Surrogate-model predictions

Calculations on P4/mmm MnPt(001) on F-43m InP(110) with surrogate r2SCAN+rVV10 (remark: this method failed a lab check: work of separation) yield a work of separation per unit area of 2.3 J/m^2.

Calculations on PbTi₃O₇(100) [P2₁/m] covered by Co₂Si(100) [Pnma] with surrogate r2SCAN+rVV10 (remark: this method failed a lab check: work of separation) yield a work of separation per unit area of 1.4 J/m^2.

With surrogate r2SCAN+rVV10, we obtain for CuAlSe₂(103) [I-42d] covered by TiAl(101) [P4/mmm] (remark: this method failed a lab check: work of separation) a work of separation per unit area of 2 J/m^2.

With surrogate r2SCAN+rVV10, we obtain for PdCoO₂(0001) [R-3m] covered by CuAl(10-1) [C2/m] a work of separation per unit area of 4.8 J/m^2.